These calculated values have been blurred a little, so none is exact

{"formula": "BN", "case": "Ga_i^+1, zinc-blende", "xc": "approximate r2SCAN", "migration barrier (in all three dimensions) [eV]": 5.38}
{"formula": "4H-SiC", "sg": "P63mc", "case": "nearest-neighbor pair of a missing silicon atom and arsenic at a silicon site", "xc": "approximate HSE06", "remark": "As_Si–v_Si can rearrange into a lower defect", "energy of the -1/-2 transition above the valence band top [eV]": 2.55}
{"formula": "monoclinic HfO2", "case": "Lu at a site normally held by Hf in the first coordination shell of the Ca-on-Hf substitution", "xc": "approximate HSE06", "remark": "the host may rearrange around Ca_Hf–Lu_Hf(+2); the host may rearrange around Ca_Hf(0)", "stabilization energy of the pair in Ca_Hf(0) + Lu_Hf(+1) + h⁺ → Ca_Hf–Lu_Hf(+2) [eV]": 0.93}
{"formula": "wurtzite GaN", "sg": "P63mc", "case": "Ca substituting for Ga beside C in place of one N atom", "xc": "approximate HSE06", "charge-conserving binding energy for C_N(+1) + Ca_Ga(+1) → C_N–Ca_Ga(+2) [eV]": 2.38}
{"formula": "HfZrO4", "sg": "Pc", "case": "Si on Hf's site next to interstitial H, an ordered alloy", "xc": "approximate HSE06", "binding energy for Si_Hf(0) + H_i(-1) → Si_Hf–H_i(-1) [eV]": 1.69}
{"formula": "corundum (Al2O3)", "case": "Cl on O's site next to Y on Al's site", "xc": "approximate HSE06", "remark": "the host may rearrange around Cl_O–Y_Al(-1); the host may rearrange around Cl_O(-1)", "energy released by the reaction Cl_O(-1) + Y_Al(0) → Cl_O–Y_Al(-1) [eV]": -0.09}
{"formula": "cubic diamond (C)", "case": "one H atom in an interstitial position in the first coordination shell of substitutional Ge on the C site", "xc": "approximate HSE06", "binding energy for Ge_C(0) + H_i(-1) → Ge_C–H_i(-1) [eV]": -0.3}
{"formula": "MgO", "sg": "Fm-3m", "case": "titanium substituting for magnesium beside an Al_Mg substitution", "xc": "approximate HSE06", "complex binding energy for total charge 0 [eV]": 0.07}
{"formula": "garnet Y3Al5O12", "case": "interstitial Mg atoms [+2]", "xc": "approximate r2SCAN", "diffusion barrier (in all three dimensions) [eV]": 1.23}
{"formula": "3C-GaP", "case": "S replacing a P atom paired with a vacancy on the P site", "xc": "approximate HSE06", "remark": "S_P–v_P can rearrange into a lower defect; v_P can rearrange into a lower defect", "energy released by the reaction S_P(+1) + v_P(+1) → S_P–v_P(+2) [eV]": -0.14}
{"formula": "monoclinic Ga2O3", "case": "Be_Ga-N_O pair", "xc": "approximate HSE06", "remark": "Be_Ga–N_O(+4) has rearranged away from the named sites; Be_Ga–N_O(+4) may not be converged; the host may rearrange around Be_Ga–N_O(+3); the host may rearrange around Be_Ga–N_O(+4)", "energy of the +4/+3 transition above the valence band top [eV]": 1.18}
{"formula": "Si", "case": "complex of gold at a substitutional site and the vanadium interstitial", "xc": "approximate DFT-HSE06", "binding energy (positive if they attract) (Au_Si(0) + vanadium_i(+1) → Au_Si–vanadium_i(+1)) [eV]": 1.35}
{"formula": "GeO2", "sg": "P42/mnm", "case": "diffusing As interstitials [+3], rutile", "xc": "approximate r2SCAN", "migration barrier (along [0 1 0]) [eV]": 1.79}
{"formula": "bixbyite In2O3", "case": "C_O-Zr_In pair", "xc": "approximate HSE06", "remark": "at or just beyond a band edge in HSE06", "thermodynamic charge transition level (0/-1) from the valence band [eV]": 2.88}
{"formula": "zinc-blende InP", "case": "substitutional beryllium on the indium sublattice next to phosphorus on the indium site", "xc": "approximate HSE06", "stabilization energy of the pair in Be_In(-1) + P_In(+1) → Be_In–P_In(0) [eV]": 0.43}
{"formula": "bulk 2H-MoS2", "case": "P on S's site next to Re on Mo's site", "xc": "approximate HSE06", "remark": "the donor level of Re_Mo is probably too deep", "neutral complex dissociation energy [eV]": 1.91}
{"formula": "zinc-blende GaAs", "case": "Be on Ga's site next to Ga on As's site", "xc": "approximate HSE06", "ε(+1/0) above the valence band maximum [eV]": -0.37}
{"formula": "wurtzite AlN", "case": "first-neighbour pair formed by C occupying one N site and substitutional Ca on the Al site", "xc": "approximate HSE06", "0/-1 thermodynamic level (from VBM) [eV]": 1.31}
{"formula": "monoclinic ZrO2", "sg": "P21/c", "case": "N at a site normally held by O as a nearest neighbour of Nb at a site normally held by Zr", "xc": "approximate HSE06", "binding energy (positive if they attract) (Fermi level at mid-gap) [eV]": 0.83}
{"formula": "bixbyite Y2O3", "case": "N_O substitution next to substitutional silicon on the yttrium sublattice", "xc": "approximate HSE06", "distance of the +2/+1 level below the conduction band [eV]": 4.09}